Neural-network predictions for known or invented materials:

ML-r2SCAN+rVV10 run on R-3m Bi2Te2Se(0001) on F-43m InSb(111)A finished: shortest interatomic distance across the interface = 3.4 angstrom
ML-r2SCAN+rVV10 run on SnS2(0001) (P-3m1) with a Pt(111) (Fm-3m) overlayer finished: shortest interatomic distance across the interface = 2.2 angstrom
ML-r2SCAN+rVV10 run on Ru(10-10) (P63/mmc) with a HfGeO4(112) (I41/a) overlayer, lattice match 4 finished: shortest interatomic distance across the interface = 2.0 angstrom
ML-r2SCAN+rVV10 run on Pnma MoO3(100) on P212121 Ag2SiO3(001) finished: shortest interatomic distance across the interface = 2.3 angstrom
ML-r2SCAN+rVV10 run on Sr3P2O8(0001) (R-3m) with an Y2MoO6(010) (C2/c) overlayer finished: shortest interatomic distance across the interface = 2.4 angstrom
ML-r2SCAN+rVV10 run on Fm-3m SrO(100) on Fddd TiSi2(010), fit 3 finished: shortest interatomic distance across the interface = 1.8 angstrom
ML-r2SCAN+rVV10 run on CaF2(111) (Fm-3m) with a La2O2S(0001) (P-3m1) overlayer finished: shortest interatomic distance across the interface = 2.3 angstrom
ML-r2SCAN+rVV10 run on SrMg2Sb2(10-11) (P-3m1) with an AlGaAs2(001) (P-4m2) [zincblende (100)] overlayer finished: shortest interatomic distance across the interface = 2.6 angstrom